Formula & Space group & System & Functional & Remark & Result \\
\hline
In0.125Ga0.875As0.25Sb0.75/Al0.4375In0.5625As heterojunction grown on InP(001) & - & - & ML-HSE06 + spin-orbit coupling & this method failed a lab check & conduction band offset of the second layer with respect to the first layer -0.1 eV \\
HgCd3Te4 & P-43m & Na on Cd's site, in the growth that favours it most & ML-r²SCAN+rVV10 with HSE06 band edges & further charges may be stable & formation energy with the Fermi level at midgap 0.6 eV \\
CaMgTiSiO6 & P2/m & (100) surface, from the bulk band edges & ML-r²SCAN & - & VBM depth below vacuum 7.2 eV \\
AlN & P63mc & B on Al's site & ML-HSE06 & further charges may be stable & charge-state transition level (+/0) referenced to the VBM 0.4 eV \\
Si(111)–Ti3Au interface, with segregated Er & - & - & ML-r²SCAN with HSE06 band edges & this method failed a lab check; 4f levels left out & barrier height Φ_Bn 0.2 eV \\
Ti18V3Fe5Pd31 & P4mm, tetragonal & - & ML-r²SCAN & - & estimated VBM–CBM gap 0.0 eV \\
bilayer NbTe2I2 (space group 12) & - & - & ML-r²SCAN+rVV10 & this method failed a lab check & separation work 0.24 J m⁻² \\
LaBiTe3 & P21/m, monoclinic & - & ML-r²SCAN+rVV10 & without LO-TO splitting & maximum zone-center phonon frequency (no LO-TO splitting) 155 cm-1 \\
KZn4As2P & P4/mmm & - & ML-HSEsol & - & static dielectric constant κ 22 \\
non-crystalline Si-Se-Ag (39 at.% Se and 4 at.% Ag, balance Si) & - & - & ML-r²SCAN+rVV10 & a learned potential made the glass & mass per unit volume 3.5 g cm⁻³ \\
Cd3GaSi2Ge2Te10As3 (0001) surface & R3, rhombohedral & - & ML-r²SCAN+rVV10 & - & surface energy γ 0.3 J m⁻² \\
CaCd4Se5 & I-4, tetragonal & neutral V(Se), Se-rich & ML-HSE06 & - & formation enthalpy 3.0 eV \\
Sr6NdAl7O18 & R-3, rhombohedral & F(O) & ML-r²SCAN with HSE06 band edges & further charges may be stable; 4f levels left out & charge-state transition level (+/0) referenced to the VBM 5.1 eV \\
amorphous Hf0.4Si0.6O2 on single-layer MoTe2 & - & - & ML-r²SCAN with hybrid band edges & a learned potential made the glass; this method failed a lab check & conduction band offset (insulator minus the semiconductor) 2.0 eV \\
Sr10Ge6F & I-42m & - & ML-r²SCAN & - & bulk modulus B 35 GPa \\
BaNa3Cr3Ge4Se12 & P-1, triclinic & - & ML-r²SCAN+rVV10 & - & formation energy per atom -0.9 eV per atom \\
Mn3VMo2F15 & Immm & - & ML-r²SCAN+U & without LO-TO splitting & maximum zone-center phonon frequency (no LO-TO splitting) 594 cm-1 \\
cubic BAs(111)B/cubic InSb(110), coincidence cell 2 & - & - & ML-r²SCAN+rVV10 with HSE06 band edges & - & valence band offset of the film with respect to the substrate 0.1 eV \\
Na3Ba2PaSe6 & C2/m & - & ML-r²SCAN+rVV10 & - & estimated VBM–CBM gap 1.9 eV \\
ordered Zn0.5Mg0.5Te & Cm, monoclinic & - & ML-r²SCAN+rVV10 & without LO-TO splitting & maximum zone-center phonon frequency (no LO-TO splitting) 268 cm-1 \\
non-crystalline Si-Ti-O (cation ratio Si:Ti = 73:27) & - & - & an ML model of a learned potential & - & density (d) 2.5 g cm⁻³ \\
BaH19RhC18O11 & Cmcm, orthorhombic & - & ML-r²SCAN+rVV10 & - & formation energy per atom -0.6 eV per atom \\
MgMn4S5 & R-3m, rhombohedral & - & ML-r²SCAN & - & effective hole mass 0.9 m_e \\
GdCu (021) surface & Cmcm, orthorhombic & - & ML-r²SCAN & - & surface energy γ 1.1 J m⁻² \\